{"compound": "(01-18) Sc4IrRuPt surface", "space_group": "R-3m", "method": "ML-r2SCAN", "WF [eV]": 3.73}
{"compound": "amorphous SiO2/HfO2 with an oxide layer of 50% Lu and 50% Sc", "method": "ML-r2SCAN", "remark": "a learned potential made the glass; this method failed a lab check; the HfO2 is largely crystalline", "Vth shift [V]": -0.188}
{"compound": "rhodium in aluminum at 600 K", "method": "ML-r2SCAN", "ΔG_seg (bulk → GB) [eV]": -0.51}
{"compound": "Ba3ZrS5", "space_group": "P4/mmm", "system": "neutral vacancy on the Ba sublattice, barium-rich environment", "method": "ML-r²SCAN+rVV10", "E_f [eV]": 6.25}
{"compound": "Ba10Mg3Si4B2N16", "space_group": "C2/m", "system": "native N interstitial", "method": "ML-r²SCAN with HSE06 band edges", "remark": "further charges may be stable", "(0/-1) level relative to the valence band maximum [eV]": 1.49}
{"compound": "Pm-3m BaMoO3(100) on F-43m CdTe(100)", "method": "ML-r²SCAN+rVV10 with HSE06 band edges", "remark": "this method failed a lab check", "Schottky barrier height for electrons [eV]": 0.16}
{"compound": "calcium in tantalum at 400 K", "method": "ML-r2SCAN", "ΔG_seg (bulk → GB) [eV]": -1.19}
{"compound": "FeAs contact on 6H-SiC(0001)", "method": "ML-r²SCAN with HSE06 band edges", "remark": "this method failed a lab check", "Schottky barrier height for electrons [eV]": 0.77}
{"compound": "amorphous SiO2/HfO2 with a mixed-oxide dipole layer (75% Pm, 25% Nb)", "method": "ML-r2SCAN", "remark": "a learned potential made the glass; this method failed a lab check; the HfO2 is largely crystalline", "Vth shift [V]": -0.404}
{"compound": "MgLa contact on AlGaN2(0001)", "method": "ML-r2SCAN", "areal energy density of the interface [J/m²]": -0.02}
{"compound": "a-In0.9Si0.1O1.13N0.28/GaN", "method": "ML-r²SCAN with hybrid band edges", "remark": "a learned potential made the glass; this method failed a lab check", "ΔEc (insulator relative to the semiconductor) [eV]": -1.31}
{"compound": "ZnWO3F2", "space_group": "Cmcm", "method": "ML-r2SCAN", "electron effective mass m* [mₑ]": 1.65}